Estimates for ideal, clean interfaces

ML-r2SCAN+rVV10 predicts that R-3c TeO3(0001) on P63/mmc Na3As(0001) has a work per unit area to separate the interface into two free surfaces of 2.82 J/m2.